Estimated by a model fitted to DFT

HfZrO4 (Pc), Fe on Hf's site next to La on Zr's site, an ordered alloy by estimated hybrid DFT (HSE06) → binding energy ((Fe_Hf-La_Zr)′′′′′ from Fe_Hf′′′′ + La_Zr′, > 0 is attractive) -0.19 eV
InGaZnO4 (P2/m), manganese–oxygen defect pair (Mn_Ga–O_i), long-range-ordered alloy by estimated hybrid DFT (HSE06) → binding energy (EF at the CBM, > 0 is attractive) 0.39 eV
h-BN, fluorine–oxygen defect pair (F_N–O_N) by surrogate hybrid DFT (HSE06) → binding energy ((F_N-O_N)′ from F_N′ + O_N^{×}, > 0 is attractive) 2.39 eV
CuAu-I ordered InGaAs2, fluorine–hafnium defect pair (F_As–Hf_In), long-range-ordered alloy by ML-hybrid DFT (HSE06) → binding energy (neutral pair from neutral constituents, > 0 is attractive) 0.51 eV
3C-GaP, titanium–nickel defect pair (Ti_Ga–Ni_i) by surrogate hybrid DFT (HSE06) → binding energy (neutral pair from neutral constituents, > 0 is attractive) 0.31 eV
C (Fd-3m), Be on C's site next to interstitial Li by surrogate hybrid DFT (HSE06) → binding energy (EF at the VBM, > 0 is attractive) 2.08 eV
α-Al2O3 (R-3c), As on O's site next to Ga on Al's site by ML-estimated hybrid DFT (HSE06) (remark: shallow levels aren't counted) → ε(1+/0) − Ev 2.62 eV
w-AlN, carbon–chlorine defect pair (C_N–Cl_N) by ML-hybrid DFT (HSE06) → binding energy (neutral pair from neutral constituents, > 0 is attractive) 3.82 eV
MgO (Fm-3m), Fe migration by the vacancy mechanism, rock-salt, on Mg's site, paired with a vacancy of Mg, charge -1 by surrogate DFT (r2SCAN) → migration barrier 2 eV
beta-Ga2O3 (C2/m), nitrogen–carbon defect pair (N_O–C_i) by surrogate hybrid DFT (HSE06) (remark: shallow levels aren't counted) → ε(1+/0) − Ev 3.46 eV
bulk 2H-MoS2 (P63/mmc), iodine diffusing interstitially, singly negative by ML-hybrid DFT (HSE06) → migration barrier 1.08 eV
wurtzite GaN (P63mc), hafnium–oxygen defect pair (Hf_Ga–O_N) by surrogate hybrid DFT (HSE06) → binding energy ((Hf_Ga-O_N)^{••} from Hf_Ga^{•} + O_N^{•}, > 0 is attractive) -0.52 eV